| formula | theory | remark | work of separation W_sep [J/m^2] |
|---|---|---|---|
| film of tetragonal HgI₂(001) on TiSi2-type RuAl₂(001) | ML-r²SCAN+rVV10 | this method failed a lab check | 0.9 |
| film of cubic Ni₃Ge(110) on tetragonal InGaAs₂(100) [zincblende (110)] | ML-r²SCAN+rVV10 | this method failed a lab check | 2.8 |
| film of rhombohedral MgPSe₃(0001) on tetragonal MoO₂(101) | ML-r²SCAN+rVV10 | this method failed a lab check | 0.6 |
| P4/mmm Ba2Nb5O9(001) on Pm-3m ScF3(100) | ML-r²SCAN+rVV10 | this method failed a lab check | 0.9 |
| Pm-3n Nb3Te(111) on P-3c1 Mg4Nb2O9(0001) | ML-r²SCAN+rVV10 | this method failed a lab check | 2.1 |
| film of trigonal SiTe₂(0001) on cubic BaSnO₃(100) | ML-r²SCAN+rVV10 | this method failed a lab check | 0.5 |
| film of hexagonal Sr(101̄0) on orthorhombic antiperovskite Ba₃GeO(010) | ML-r²SCAN+rVV10 | this method failed a lab check | 0.8 |
| Fm-3m Pd(100) on P63/mmc Nb4AlC3(0001) | ML-r²SCAN+rVV10 | this method failed a lab check | 5.3 |
| film of anti-ThCr2Si2-type Gd₂BiO₂(001) on tetragonal Cu₂CdSnS₄(001) | ML-r²SCAN+rVV10 | this method failed a lab check | 2.7 |
| film of fcc Al(100) on hexagonal Ti₅Si₃(101̄0) | ML-r²SCAN+rVV10 | this method failed a lab check | 3.5 |
| film of tetragonal ZnGa₂Se₄(100) on rhombohedral CuInO₂(011̄2), lattice match 2 | ML-r²SCAN+rVV10 | this method failed a lab check | 0.4 |
| R-3 ZnGeO3(0001) on Fd-3m Ge(110) | ML-r²SCAN+rVV10 | this method failed a lab check | 0.7 |
| R-3m Ba3As2O8(0001) on Fm-3m K2O(111) | ML-r²SCAN+rVV10 | this method failed a lab check | 0.7 |
| film of body-centered tetragonal In(110) on cubic GaSb(110) | ML-r²SCAN+rVV10 | this method failed a lab check | 0.8 |
| P-3m1 Ag2F(10-10) on Fm-3m CaS(100) | ML-r²SCAN+rVV10 | this method failed a lab check | 1.3 |
| film of tetragonal Sn(100) on tetragonal MnO₂(110) | ML-r²SCAN+rVV10 | this method failed a lab check | 1.9 |